A fitted model's guesses for known or invented materials (not simulated directly):

With ML-r2SCAN+rVV10 with HSE06 band edges, we obtain for an Y(0001)/SnO$_{2}$(101) stack a Schottky barrier height for electrons of -0.35 eV.
With an ML model of a learned potential, we obtain for a-SiYLaON (20.2 at.% Si, 14.6 at.% Y, 4.8 at.% La, 42.3 at.% O and 18.1 at.% N) a ρ of 4.27 g/cc.
Calculations on a native Li interstitial in AlF$_{6}$K$_{2}$Li (R-3m) with ML-r2SCAN with HSE06 band edges (remark: further charges may be stable) yield an E(+/0) - E$_{VBM}$ of 8.73 eV.
Calculations on LuW on amorphous ZrO2 with ML-DFT (r2SCAN) (remark: a learned potential made the glass; this method failed a lab check) yield an effective workfunction Φ$_{eff}$ of 3.57 eV.
With an ML model of the study of adsorption in HSE06 (starting from r2SCAN's structures), we obtain for the (101) facet of magnesium silicon diphosphide (I-42d) an adsorption energy E$_{ads}$ of H at the HSE06 level of -0.34 eV.
Calculations on Mn2NiAsIrRh2O13 (P-31c) with ML-r2SCAN+U yield an incompressibility of 161 GPa.
With ML-DFT (r2SCAN), we obtain for a-S-Te-Ge (13 at.% Te and 12 at.% Ge, balance S) (remark: a learned potential made the glass) a low-frequency dielectric constant of 7.6.
With ML-DFT-PBEsol, we obtain for the (101) facet of Rh$_{4}$SbZn$_{3}$ (I4/mmm) an E$_{vac}$ − E$_{F}$ of 4.58 eV.
Calculations on the (010) surface of Tl2SmCl5 (Pnma) with ML-r2SCAN+rVV10 yield a surface formation energy of 0.27 J/m².
Calculations on AgLaMgTe$_{3}$ (P2$_{1}$/m) with ML-DFT (r2SCAN) yield an isotopically pure average lattice thermal conductivity at 300 K (r2SCAN, BTE) of 1.01 W/(m K).
With ML-r2SCAN+rVV10, we obtain for amorphous zirconium hafnium niobium aluminum oxide (Hf/(Zr+Hf+Nb+Al) = 0.3, Nb/(Zr+Hf+Nb+Al) = 0.26, Al/(Zr+Hf+Nb+Al) = 0.09) (remark: a learned potential made the glass) an elastic modulus of 124 GPa.
Calculations on Mg incorporated on the Sc sublattice in CaO$_{6}$Sc$_{2}$Ti (R3) with ML-r2SCAN with HSE06 band edges (remark: further charges may be stable) yield an E(0/-) - E$_{VBM}$ of 1.05 eV.
Calculations on the palmierite-type Ba$_{3}$P$_{2}$O$_{8}$(0001)/tetragonal CuBSe$_{2}$(103) heterojunction with ML-r2SCAN+rVV10 with HSE06 band edges yield a VBM of Ba$_{3}$P$_{2}$O$_{8}$ relative to CuBSe$_{2}$ of -0.39 eV.
Calculations on Cl$_{4}$Ga (C2/m) with ML-r2SCAN+rVV10 yield an estimated band-gap energy of 3.33 eV.
Calculations on Fr$_{2}$HgO$_{2}$ (R-3m) with ML-hybrid DFT (HSE06) yield an estimated band-gap energy of 3.07 eV.
With ML-hybrid DFT (HSE06), we obtain for BiNa$_{2}$Te$_{4}$Y (P2/m) an estimated band-gap energy of 1.94 eV.